# Values estimated by a neural network for possibly hypothetical materials (not simulated directly)

We ran ML-r2SCAN+rVV10 with HSE06 band edges on the tetragonal AuI(001)/orthorhombic RbO(001) interface and found that its valence band discontinuity ΔE_v (positive if higher in AuI) is -0.63 eV.